All values below are estimates from a machine-learned model of what the named method would give, not calculations or measurements. Some random noise has been added.

With exchange and correlation described by ML-predicted HSE06, the neutral-pair binding energy (positive when the pair is more stable than its separate neutral parts) for H occupying one Si site and Be at a site normally held by Si side by side in Si (Fd-3m) is about 1.62 eV.
As for a complex of a substitutional Li atom and one La atom in place of a host Ge atom at nearest-neighbour separation in germanium, the pair stabilization energy (energy saved by combining two neutral defects into a neutral complex) with ML-predicted HSE06 comes out at 2.9 eV.
With the ML-predicted HSE06 functional, the pair stabilization energy (energy saved by combining two neutral defects into a neutral complex) for a defect pair in Si (Fd-3m) with S at a site normally held by Si next to Br at a site normally held by Si works out to 2.6 eV.
What does ML-predicted HSE06 give for the binding energy of the added interstitial of the Cr_i defect added to a dopant-vacancy complex of composition NV in germanium (remark: all defects neutral)? 4.4 eV.
With the ML-predicted HSE06 functional, the pair binding energy (energy of the isolated neutral defects minus that of the neutral pair) for a substitutional Mn atom paired with an interstitial vanadium atom at nearest-neighbour distance in Si works out to 2.8 eV.
For a system consisting of substitutional Ba on the Si site and the Ru_i defect in adjacent positions in the SiGe, ordered as zinc blende (the real alloy is random) lattice, the ML-predicted HSE06 pair binding strength (energy by which the neutral pair lies below its separate neutral constituents) is 2.6 eV.
The ML-predicted HSE06 number for the binding energy (separated minus paired, all defects neutral) of interstitial Ni and a substitutional Ni atom side by side in silicon is 1.4 eV.
The value we adopt for the ML-predicted HSE06 pair binding energy of a pair of adjacent defects in Ge comprising a vacant lattice site and substitutional Y (remark: all defects neutral) is about 3.0 eV.
Within the ML-predicted HSE06 approximation, the binding energy (neutral pair relative to its separate neutral parts, positive if bound) for a single Bi atom replacing Ge as a nearest neighbour of a single H interstitial in SiGe, ordered as zinc blende (the real alloy is random) takes the value about 0.28 eV.
What does ML-predicted HSE06 give for the pair binding energy of an extra Cr atom between lattice sites and substitutional Ta on the Ge site in adjacent positions in the germanium lattice (remark: all defects neutral)? 2.3 eV.
ML-predicted HSE06 sequential binding energy (energy with which the preformed neutral cluster holds one further neutral interstitial) for silicon containing one Ag atom in an interstitial position attached to a vacancy decorated with three P on adjacent substitutional sites: 4.3 eV.
ML-predicted HSE06 puts the neutral-state binding energy for a substitutional Au atom immediately neighbouring a substitutional Au atom in Ge (Fd-3m) at 0.3 eV.
With ML-predicted HSE06, the binding energy (separated minus paired, all defects neutral) for the 1NN complex of the W-on-Si substitution with Br substituting for Si in SiGe, ordered as zinc blende (the real alloy is random) is 1.9 eV.
We report the ML-predicted HSE06 binding energy for substitutional C adjacent to substitutional Sb on the Si site in silicon (remark: all defects neutral) as about 0.5 eV.
